# Properties predicted by machine learning (not calculations)

When orthorhombic MgTe2O5(010) with a PbFCl-type LaSF(001) overlayer is calculated with ML-r2SCAN+rVV10 (remark: this method failed a lab check), the work of separation is 0.71 J/m².
When Pd8In2Ge [No. 71] is calculated with ML-r2SCAN meta-GGA, the energy of formation is -0.45 eV per atom.